All results below come from a machine-learned surrogate that estimates what the named method would give; none is a calculation or measurement. Some random noise has been added.

For a system consisting of sulfur at an interstitial site neighboring gallium replacing tin in rutile tin(IV) oxide (P42/mnm), the surrogate DFT-HSE06 binding energy Eb for neutral defects (isolated defects minus complex) is 2.87 eV.
The value we adopt for the surrogate r2SCAN+rVV10 separation energy per unit area (after relaxation, impurity kept on the side that minimizes the energy) of Ta(110) on GaN(10-10) (wurtzite type) with 5.3e14 H atoms per square centimetre between them (remark: this method failed its lab check) is about 2.7 J m⁻².
Within the surrogate DFT-HSE06 approximation, the binding energy (positive if they attract) (between neutral defects) for a Si_Hf-N_O pair in ferroelectric orthorhombic hafnium dioxide takes the value 0.2 eV.
Next is the Co–As complex (Co_i–As_Si) in zinc-blende Si0.5Ge0.5 (ordered alloy phase), where surrogate DFT-HSE06 puts the binding energy Eb for neutral pair from neutral constituents (positive = bound) at 0.6 eV.
Question: For a Sc interstitial paired with a W-for-B substitution in zinc-blende boron arsenide, what is the E_bind (positive if bound) for neutral pair from neutral constituents in surrogate DFT-HSE06? Answer: 2.0 eV.
With surrogate DFT-HSE06, the E<sub>b</sub> for neutral pair from neutral constituents (> 0 is attractive) for a pair made of the Ga vacancy and a Ni-on-Ga substitution in CuAu-I ordered In<sub>0.5</sub>Ga<sub>0.5</sub>As (P-4m2, tetragonal, ordered mixed crystal) is 0.17 eV.
For reference, the surrogate DFT-HSE06 complex binding energy (positive if bound) for neutral pair from neutral constituents for the V_Ge-As_Ge complex in zincblende SiGe (an ordered alloy) is 1.5 eV.
The surrogate DFT-HSE06 prediction for the pairing energy for neutral defects (positive if bound) of a cobalt-on-cerium substitution next to a beryllium-on-cerium substitution in ceria (CeO2) is 0.2 eV.
When V(110) on ZrO2(110) (polar orthorhombic hafnia structure) with 4.0 atoms of Cr per square nanometre trapped beneath the film (remark: not checked against measurements) is treated with surrogate DFT-r2SCAN, the work of separation is 2.27 J m⁻².
Density functional theory with surrogate DFT-r2SCAN puts the relaxed work of separation (cost per unit area of detaching the film, with the impurity on the more favourable face) for an interface holding H at a coverage of 1.17 ML between K(110) and WSi2(001) (molybdenum disilicide type) (remark: not checked against measurements) at 0.8 J m⁻².
If surrogate DFT-HSE06 is used for the Ga_Al-C_i associate in rhombohedral lanthanum aluminate, the resulting binding energy Eb (isolated defects minus complex) for neutral defects is 0.75 eV.
If surrogate DFT-HSE06 is used for vanadium at a substitutional site paired with a nitrogen interstitial in Ge, the resulting binding energy E_b (neutral pair from neutral constituents, positive = bound) is 3.06 eV.
For the Br_S–Pd_W complex in 2H-WS2 (P6_3/mmc), the complex binding energy for neutral defects (positive means attraction) expected from surrogate DFT-HSE06 is 2.3 eV.
Result for interstitial N next to interstitial Ta in HfZrO4 (Pc, an ordered alloy), surrogate DFT-HSE06 level, binding energy (positive if bound) for neutral defects: 5.1 eV.
The table lists the surrogate DFT-r2SCAN dopant segregation energy (positive if the dopant prefers the semiconductor interior to every interface site) for the LuSi (CrB type)/SiGe(100) heterointerface hosting In substituting for Si (remark: an idealized interface) as about -0.8 eV.
The segregation energy (energy change on moving the dopant from inside the semiconductor to its most stable interface site) that surrogate DFT-r2SCAN assigns to an interstitial Co atom at the interface of C49-TiSi2 on SiGe(110) (remark: an idealized interface) is -3.20 eV.
For reference, the surrogate DFT-r2SCAN segregation energy per dopant atom for B occupying one Si site at the interface that Si(111) forms with Ir (fcc) (remark: an idealized interface) is about -0.2 eV.
Here the relaxed adhesion energy (work per area to split the interface, minimized over which surface keeps the impurity) for a layer of Ir(111) on a substrate of MoB2(01-12) (rhombohedral MoB2 type) with 1/2 ML of S sandwiched between them (remark: this method has passed no lab check, and failed one on pairs that react) is given by surrogate r2SCAN+rVV10 as 1.0 J m⁻².
